Estimates, from a fitted model

Columns: ML-estimated enthalpy of formation from the elements [eV/at.]; ML-estimated incompressibility [GPa]; ML-estimated Young's modulus [GPa]; ML-estimated characteristic Debye temperature [kelvin]
Y3TlPF15 | -3.69, 54, 57, 296
Ce<sub>0.9</sub>Eu<sub>0.1</sub>O<sub>1.925</sub> | -3.77, 190, 206, 437
FeDyS<sub>3</sub> | -1.45, 80, 98, 303
Li<sub>3</sub>BrN<sub>2</sub> | -0.80, 28, 46.5, 338
BaSiSO<sub>6</sub> | -2.64, 78, 101, 437
Fe<sub>2</sub>Re | 0.00, 260, 343, 448
Ga<sub>3</sub>Ni | -0.31, 100, 139, 350
P21 Na2Mo4O13 | -2.02, 41, 59, 325